Learned estimates of DFT results for possibly hypothetical materials:

With ML-r²SCAN, we obtain for CInTa2 (R-3m) a predicted band gap of 0.00 eV.
Calculations on amorphous Zr59W41 oxide with ML-r2SCAN+rVV10 (remark: a learned potential made the glass) yield a mass density ρ_m of 5.73 g cm⁻³.
Calculations on Al10AsBa4Ca2P13 (P1) (temperature: 300) with ML-r2SCAN+rVV10 yield a Tr(κ_L)/3 of the isotopically pure material at 300 K (BTE, r2SCAN functional) of 2.78 W/m-K.
With ML-r²SCAN, we obtain for melt-quenched amorphous Se-Ga-Te (27 at.% Ga and 14 at.% Te, balance Se) (remark: a learned potential made the glass) a static dielectric constant of 14.9.
Calculations on monoclinic TiS3(001) on top of orthorhombic SiS2(010) with ML-r2SCAN+rVV10 with HSE06 band edges yield a barrier height for holes going from TiS3 to SiS2 of 1.06 eV.
Calculations on Sr6HN3Cl2 (P21) with ML-r2SCAN+rVV10 yield a ΔE_f of -1.38 eV/atom.
Calculations on melt-quenched amorphous Te-Si-Ge (26 at.% Si and 9 at.% Ge, balance Te) with ML-r2SCAN+rVV10 (remark: a learned potential made the glass) yield a mass density ρ_m of 4.55 g cm⁻³.
Calculations on melt-quenched amorphous Ti-Ca-O (cation ratio Ti:Ca = 86:14) with ML-r2SCAN+rVV10 (remark: a learned potential made the glass) yield a mass density ρ_m of 3.81 g cm⁻³.
Calculations on Br8CsRaZn2 (P-1) with ML-r2SCAN+U+rVV10 yield an effective mass (holes) of 4.5 m₀.
Calculations on Ba5Zn9 (R-3m) with ML-r²SCAN yield an intrinsic resistivity at 300 K of 122 μΩ cm.
With ML-r²SCAN, we obtain for AlTiV2 (I4/mmm) a K_0 of 117 GPa.
Calculations on N-terminated diamond(100) with a Mo3Si overlayer with ML-r²SCAN yield an interface energy of 3.23 J/m².
Calculations on melt-quenched amorphous Si20.6Ta10La3.8O53.2N12.5 with an ML model of a learned potential yield a ρ_mass of 4.49 g cm⁻³.
With ML-r2SCAN+rVV10, we obtain for melt-quenched amorphous Si29.6B2.8La2.8O58.9N5.8 (remark: a learned potential made the glass) a mass density ρ_m of 2.65 g cm⁻³.
With ML-r2SCAN+rVV10 with HSE06 band edges, we obtain for cubic CdSe(110) on top of hexagonal PrBr3(10-10) (remark: 4f levels left out) a barrier height for holes going from CdSe to PrBr3 of 1.49 eV.
With ML-r²SCAN, we obtain for Ge3O18Sr16Te6Ti (R-3c) a predicted band gap of 2.08 eV.
Calculations on Sm2S3 (P-3m1) with ML-HSE yield a high-frequency dielectric constant ε_∞ of 6.09.
With ML-r2SCAN+rVV10 with HSE06 band edges, we obtain for the ZrC(100)/α-In2Se3 monolayer (tetrahedral In down) junction (remark: this method failed a lab check) an n-SBH of 0.19 eV.
With ML-r²SCAN, we obtain for Co5Fe11Pd3Pt2Y(010) surface (Imm2) a work function of 4.27 eV.
With ML-r²SCAN, we obtain for LaMgO6SrTa (F-43m) an effective mass of electrons of 1.48 m₀.
Calculations on SiGe(110) with an Au overlayer with ML-r2SCAN with HSE06 band edges (remark: this method failed a lab check) yield an n-SBH of 0.82 eV.
Calculations on a-SiO2/a-HfO2 (oxide layer: 75% Ac + 25% Ti) with ML-r²SCAN (remark: a learned potential made the glass; this method failed a lab check; the HfO2 is largely crystalline) yield a shift in threshold voltage of -0.493 V.
Calculations on La migration by the vacancy mechanism in La3Cu2Os3O14 (P21/m) (charge: 3, path: the easiest) with ML-HSE06 on a learned potential's paths yield a migration barrier of 2.42 eV.
With ML-r²SCAN, we obtain for Ba3Eu4B6Te2F28 (P63/m) a low-frequency dielectric constant of 7.9.
Calculations on CuMgO2 (P63/mmc) with ML-r2SCAN, quasi-harmonic to first order yield a direction-averaged linear expansion coefficient α_L(300 K) computed with the r2SCAN functional of 8.5 ppm/K.
Calculations on Bi3InSe6 (P2_1/m) with ML-r2SCAN+rVV10 yield a predicted band gap of 0.81 eV.
With ML-r²SCAN, we obtain for InAs(110) with a PdSi overlayer an interface energy of 0.64 J/m².
Calculations on anti-Ruddlesden–Popper Ca4Bi2O(001) on top of rhombohedral Sr2NI(0001) with ML-r2SCAN+rVV10 with HSE06 band edges yield a barrier height for holes going from Ca4Bi2O to Sr2NI of 2.41 eV.
Calculations on hexagonal SrAgP(10-10) on cubic Ge(110), fit 2 with ML-r2SCAN+rVV10 (remark: this method failed a lab check) yield an ideal work of separation (W_sep) of 1.12 J/m².
With ML-r²SCAN, we obtain for BiGd3O10Sr4 (Cm) a ΔE_f of -3.08 eV/atom.
Calculations on CoNpO6Sr (P-31c) with ML-r2SCAN+U yield an effective mass (holes) of 4.6 m₀.
With ML-HSE06 with spin–orbit coupling, we obtain for the In0.6875Al0.3125As/CdSe heterojunction, (001) orientation, at the in-plane lattice constant of MgS0.125Se0.875 (remark: this method failed a lab check) a barrier height for holes going from In0.6875Al0.3125As to CdSe of 0.64 eV.